Estimates, from a fitted model

Columns: ML-estimated static dielectric constant; ML-estimated band gap [electron volts]; ML-estimated thermal conductivity [W/(m K)]
MgTiV₂O₈ 12, 2.64, 2.91
AgBiSeWO8 [I41/a] 24, 2.86, 1.01
CsFeI3 7.4, 2.38, 0.60
Sc₂S₂O₅ 10, 4.41, 4.81
Zr₀.₄₄Ti₀.₅₆PbO₃ 340, 3.59, 1.77
MgLu₃Mn₂Nb₅O₂₂ 22, 2.50, 1.84
V₄SiSe₈ 13, 0.36, 1.41
TiNdNbO₆ 35, 3.54, 2.06
BaSrNd2ZnO6 24, 4.53, 1.51
NbSnBi₂SbO₁₀ 46, 2.93, 1.36
CeLa₂O₄ [R3̄m] 24, 2.04, 2.08
PbSe₀.₀₄S₀.₉₆ 220, 0.43, 1.69
GdCoO3 18, 1.27, 5.6
Na1.53Ag0.47MoO4 7.7, 3.46, 1.42
Ba0.85Pb0.15Se 17, 2.32, 0.93
VO₂F (vanadium dioxyfluoride) 23, 2.34, 3.11
MgAs₂H₇NO₈ 5.9, 5.07, 1.36
Ta2CuO6 28, 2.59, 4.89
Ba₂Mg₀.₈₆Zn₀.₁₄MoO₆ 21, 2.76, 3.44
EuZrVO6 18, 3.12, 3.93
Ba₂YbCe₀.₀₁₆₂Ho₀.₀₀₁₈NbO₆.₀₃₆ 34, 3.87, 3.03
TeBr₂ (tellurium dibromide) 10, 1.91, 0.97
YCo₂O₄ 12, 1.64, 5.8
Zn₂BiNbO₆ 27, 2.77, 1.48